Estimated by a model fitted to DFT

According to estimated r2SCAN+rVV10, K-terminated potassium magnesium fluoride (001) (cubic perovskite structure) covered by palladium(111) (remark: this method failed a lab check: a work of adhesion's change between two substrates) has an interfacial work of separation of 0.38 J/m2. At the estimated r2SCAN+rVV10 level, a trigonal CaMg2Sb2(0001)/cubic indium phosphide (111)B junction shows an interfacial work of separation of 1.16 J/m2.